Estimates, from a fitted model

ML-estimated volume per atom [Å³]:
rubidium magnesium hydride: 14.4
Na2Pt: 21
F5 Na3 Pt1: 13.3
KHoO2: 15.9
Ca2 Ge2 Li1 Tl1: 23
Ga1 I4 Rb1 [Pnma]: 44
Sr12Ni17O29 [F-43m]: 12.6
H2 Mo1 Na1 O9 S2: 12.5